Estimates for ideal, clean interfaces

formula, theory, remark, result
Ta(110) on CoSi(001) (FeSi structure), ML-predicted r2SCAN+rVV10, "this method has passed no lab check, and failed one on pairs that react", interface separation energy 4.6 J/m²
rhombohedral RbTbSe2(11-20) on trigonal Li2CeN2(0001), ML-predicted r2SCAN+rVV10, -, work of separation per unit area 0.66 J/m²
tetragonal NbAs(001) on tetragonal BaMoO4(112), ML-predicted r2SCAN+rVV10, this method failed a lab check: work of separation, work of separation per unit area 1.9 J/m²
Pm-3m CoGa(110) on P63/m Nb3Se4(10-10), ML-predicted r2SCAN+rVV10, -, work of separation per unit area 1.54 J/m²
tetragonal TiAlN2(001) [rock salt (100)] on B1 ErAs(100), ML-predicted r2SCAN+rVV10, -, work of separation per unit area 1.84 J/m²
Cmcm Sr2Ta2O7(010) on I4mm BaSrTi2O6(100) [perovskite (110)], ML-predicted r2SCAN+rVV10, -, work of separation per unit area 0.99 J/m²
cubic LaSn3(100) on orthorhombic Hf3AlN(010), ML-predicted r2SCAN+rVV10, -, work of separation per unit area 3.36 J/m²
hexagonal Ti(0001) on cubic TiNiSn(110), ML-predicted r2SCAN+rVV10, this method failed a lab check: work of separation, work of separation per unit area 3.92 J/m²
hexagonal Sr(10-10) on orthorhombic Ca2SnO4(010), ML-predicted r2SCAN+rVV10, this method failed a lab check: work of separation, work of separation per unit area 2.77 J/m²
L12 Ni3Si(100) on hexagonal MnSb(10-11), ML-predicted r2SCAN+rVV10, -, work of separation per unit area 3.44 J/m²
hexagonal Hf(10-10) on orthorhombic Ti3B4(001), ML-predicted r2SCAN+rVV10, -, work of separation per unit area 3.53 J/m²
CsCl-type HoRh(111) on hexagonal Ru(0001), ML-predicted r2SCAN+rVV10, -, work of separation per unit area 3.77 J/m²
F-43m LiAlSi(100) on Fd-3m MgAl2O4(100), ML-predicted r2SCAN+rVV10, -, work of separation per unit area 2.11 J/m²
Pnma CoB(001) on Cmcm CsCuO(010), ML-predicted r2SCAN+rVV10, this method failed a lab check: work of separation, work of separation per unit area 0.8 J/m²
cubic La(111) on orthorhombic LiC(101), ML-predicted r2SCAN+rVV10, this method failed a lab check: work of separation, work of separation per unit area 1.34 J/m²
tetragonal Mo2N(100) on B32 LiGa(111), ML-predicted r2SCAN+rVV10, -, work of separation per unit area 1.86 J/m²